All results below come from a machine-learned surrogate that estimates what the named method would give; none is a calculation or measurement. Some random noise has been added.

Note on Sr on Si's site next to interstitial W in zinc-blende SiGe (F-43m, an ordered alloy): binding energy of the complex (neutral pair from neutral constituents, positive = bound) with ML-predicted HSE06 is 2.40 eV.
If ML-predicted HSE06 is used for a complex of one vacancy and two In and two Te on adjoining lattice sites in silicon, the resulting total binding energy (energy released on assembling the neutral cluster from isolated neutral defects) is 8.5 eV.
For an interstitial platinum atom trapped by the vacancy-centred InV cluster in Si, the attachment energy (one extra neutral interstitial joining a neutral cluster, positive if bound) at the ML-predicted HSE06 level of theory is 3.53 eV.
Based on ML-predicted HSE06, the complex binding energy (positive = bound) for neutral pair from neutral constituents for Mn on Ge's site next to interstitial Co in zinc-blende SiGe (F-43m, an ordered alloy) is estimated at about 2.1 eV.
[ML-predicted HSE06] The binding energy (positive if they attract) (between neutral defects) for the (Ag$_{Si}$–Al$_{Ge}$) defect complex in zinc-blende SiGe (chemically ordered alloy) is 0.91 eV.
Note on the complex formed when copper at an interstitial site joins the N3V cluster in germanium: neutral-interstitial binding energy with ML-predicted HSE06 is 2.47 eV.
Note on the complex formed when an interstitial palladium atom joins a single Ga3V defect in Ge: trapping energy (energy released when the neutral cluster binds one more neutral interstitial) with ML-predicted HSE06 is 3.11 eV.
Turning to diamond-cubic Ge containing interstitial nitrogen attached to a vacant site bordered by one Mg in substitutional positions (remark: all defects neutral), the ML-predicted HSE06 interstitial trapping energy amounts to 3.25 eV.
When a pair made of a tantalum atom occupying a silicon lattice site and a ruthenium atom occupying a silicon lattice site in zinc-blende SiGe (long-range-ordered alloy) is treated with ML-predicted HSE06, the binding energy of the complex (neutral pair from neutral constituents, isolated defects minus complex) is 0.78 eV.
Our ML-predicted HSE06 estimate of the interstitial-to-cluster binding energy for diamond cubic Si (Fd-3m) containing one silver atom in an interstitial position attached to a vacant site bordered by two Te in substitutional positions (remark: all defects neutral) is 3.62 eV.
Within ML-predicted HSE06, the complex binding energy for neutral pair from neutral constituents (isolated defects minus complex) for the $\mathrm{C_{Si}}$–$\mathrm{Fe_{Si}}$ complex in diamond cubic silicon comes to 0.6 eV.
Turning to a single copper interstitial attached to a vacancy with three Se on neighbouring lattice sites in diamond-cubic Ge (Fd-3m), the ML-predicted HSE06 capture energy (drop in energy on adding one neutral interstitial to the neutral cluster) amounts to 2.44 eV.
